| crystal | symmetry | theory | elastic constant (C44) [GPa] |
|---|---|---|---|
| Ba₂YBiS₅ | Cmc2₁ | ML-r2SCAN+rVV10 and r2SCAN | 23.9 |